# Learned estimates of DFT results for materials that may not exist

[ML-HSE06 with spin–orbit coupling] InxAl1−xP (x = 0.3125)/InxAl1−xAs (x = 0.25) (substrate: GaAs(110)) (remark: this method failed a lab check): hole barrier from the first layer into the second = -0.5 eV
[ML-HSE06 with spin–orbit coupling] InxGa1−xAs (x = 0.875)/In0.25Al0.75As0.375Sb0.625 (substrate: In0.875Ga0.125P(110)) (remark: this method failed a lab check): hole barrier from the first layer into the second = -0.2 eV
[ML-HSE06 with spin–orbit coupling] InxAl1−xAs (x = 0.1875)/In0.375Al0.625As0.75P0.25 (substrate: AlP0.3125Sb0.6875(110)) (remark: this method failed a lab check): hole barrier from the first layer into the second = 0.0 eV
[ML-HSE06 with spin–orbit coupling] AlP1−xSbx (x = 0.3125)/In0.3125Al0.5Ga0.1875As0.25P0.75 (substrate: InP(001)) (remark: this method failed a lab check): hole barrier from the first layer into the second = 0.2 eV
[ML-HSE06 with spin–orbit coupling] In0.5Al0.5As0.625P0.375/zinc telluride (substrate: InP(001)) (remark: this method failed a lab check): hole barrier from the first layer into the second = -0.5 eV
[ML-HSE06 with spin–orbit coupling] In0.5Ga0.5As0.9375Sb0.0625/GaAs1−xSbx (x = 0.3125) (substrate: InP(001)) (remark: this method failed a lab check): hole barrier from the first layer into the second = -0.2 eV
[ML-HSE06 with spin–orbit coupling] AlAs1−xPx (x = 0.0625)/InxAl1−xP (x = 0.9375) (substrate: InSb(001)) (remark: this method failed a lab check): hole barrier from the first layer into the second = 0.1 eV
[ML-HSE06 with spin–orbit coupling] AlSb/Cd0.5Mg0.5S on InP0.625Sb0.375(001) (remark: this method failed a lab check): hole barrier from the first layer into the second = 1.9 eV
[ML-HSE06 with spin–orbit coupling] gallium phosphide/InxGa1−xP (x = 0.625) (substrate: AlAs0.0625P0.9375(110)) (remark: this method failed a lab check): hole barrier from the first layer into the second = -0.3 eV
[ML-HSE06 with spin–orbit coupling] In0.1875Ga0.8125As0.0625Sb0.9375/AlAs0.5Sb0.5 on GaAs(001) (remark: this method failed a lab check): hole barrier from the first layer into the second = 1.0 eV
[ML-HSE06 with spin–orbit coupling] InxAl1−xAs (x = 0.9375)/AlAs1−xSbx (x = 0.5) (substrate: InP(110)) (remark: this method failed a lab check): hole barrier from the first layer into the second = 0.2 eV
[ML-HSE06 with spin–orbit coupling] Hg0.5625Cd0.4375S/Al0.5Ga0.5As0.375Sb0.625 on InP(001) (remark: this method failed a lab check): hole barrier from the first layer into the second = -1.2 eV
[ML-HSE06 with spin–orbit coupling] Si1−xGex (x = 0.96875)/AlAs1−xSbx (x = 0.375) (substrate: ZnSe(001)) (remark: this method failed a lab check): hole barrier from the first layer into the second = 0.5 eV
[ML-HSE06 with spin–orbit coupling] InxAl1−xN (x = 0.3125)/MgxZn1−xO (x = 0.25) (substrate: ZnO(0001)) (remark: this method failed a lab check): hole barrier from the first layer into the second = 0.1 eV
[ML-HSE06 with spin–orbit coupling] InxGa1−xAs (x = 0.375)/In0.0625Al0.4375Ga0.5As0.375P0.625 (substrate: GaAs0.3125P0.6875(001)) (remark: this method failed a lab check): hole barrier from the first layer into the second = 0.8 eV
[ML-HSE06 with spin–orbit coupling] In0.125Ga0.875As0.25P0.75/In0.0625Al0.9375As0.1875P0.8125 (substrate: GaAs0.75Sb0.25(001)) (remark: this method failed a lab check): hole barrier from the first layer into the second = 0.5 eV